Output of a DFT surrogate (not calculations)

| Formula | Symmetry | Case | Theory | Remark | Result |
|---|---|---|---|---|---|
| Sc2WO6 | P42/mnm | - | ML-HSE06, on the structure from r²SCANh | - | electronic contribution to the relative permittivity at the HSE06 level 4.6 |
| LiNbTeO6 | R3 | Ni on Nb's site | ML-HSE06 | further charges may be stable | ε(+/0) − Ev 1.0 eV |
| TiV4Fe5 | P4/mmm | (115) surface | ML-BEEF-vdW, on RPBE's structures | - | ΔE_ads of H* (DFT, BEEF-vdW) -0.7 eV |
| TiNi2Ga on SiGe(110) | - | - | ML-r²SCAN with HSE06 band edges | this method failed a lab check | Ec − EF at the interface 0.5 eV |
| film of hexagonal MoN(10-10) on cubic VH2(111), fit 3 | - | - | ML-r²SCAN+rVV10 | this method failed a lab check | work of separation per unit area 2.8 J m⁻² |
| TlPtBeO | P4/nmm | - | ML-PBEsol | - | formation energy -1.0 eV/atom |
| Y2Ti2C3 | C2/m | - | ML-r²SCAN | - | G-modulus 93 GPa |
| amorphous N69Si21Ti10 oxide | - | - | ML-r²SCAN+rVV10 | a learned potential made the glass | Young's modulus E 44 GPa |
| AgBa2BO4 | Pmn21 | - | ML-r²SCAN | - | high-frequency dielectric constant ε∞ (r2SCAN) 3.9 |
| Cu2SnTeS2 | Imm2 | - | ML-PBEsol | - | G-modulus 25 GPa |
| film of cubic AlP(110) on Pd5Se4(001) [P21/c] | - | - | ML-r²SCAN+rVV10 | this method failed a lab check | work of separation per unit area 1.2 J m⁻² |
| bcc Nb(110) contact on γ-AgI(111)B | - | - | ML-r²SCAN+rVV10 with HSE06 band edges | this method failed a lab check | Ec − EF at the interface 0.8 eV |
| V4CrRu | P3m1 | interchange of one Ru atom and one V atom, charge: 0 | ML-r²SCAN | - | formation energy of a close antisite pair 0.2 eV |
| crystalline TaZr/amorphous Al2O3 | - | - | ML-r²SCAN | a learned potential made the glass; this method failed a lab check | Φm,eff 3.7 eV |
| B18H18S4O6 | P-4 | - | ML-HSE06 | - | estimated energy band gap 5.0 eV |
| Sr2La4HfZrO12 | P2/m | - | ML-r²SCAN | - | formation energy -3.6 eV/atom |
| Si(111)/Ti4P3 interface, with interfacial Zr | - | - | ML-r²SCAN | - | γ_int 0.6 J m⁻² |
| AlGaN2(000-1)/ZrNi2Si2 interface | - | - | ML-r²SCAN with HSE06 band edges | this method failed a lab check | Ec − EF at the interface 1.0 eV |
| tetragonal double perovskite Cs2AgAuCl6 | - | interchange of one Ag atom and one Au atom, charge: 0 | ML-r²SCAN+rVV10 | - | formation energy of a close antisite pair 0.3 eV |
| monolayer MoTe2 on IrTe2 | - | - | ML-r²SCAN+rVV10 | - | Wad (unrelaxed) 0.4 J m⁻² |
| AgBTe2 | I-42d | B_Te | ML-HSE06 | further charges may be stable | ε(0/−) − Ev 0.2 eV |
| KNbO3/AgNbO3 on Ba0.5Sr0.5TiO3(001) | - | - | an ML model of a dielectric-dependent hybrid+SOC | this method failed a lab check | band offset VBM(KNbO3) − VBM(AgNbO3) -0.7 eV |
| Ba3Cu2O4I2 | I4/mmm | - | ML-HSE06 | - | estimated energy band gap 1.9 eV |
| SrCa2O3 | P-3m1 | Li on Ca's site | ML-r²SCAN with HSE06 band edges | further charges may be stable | ε(+/0) − Ev 0.5 eV |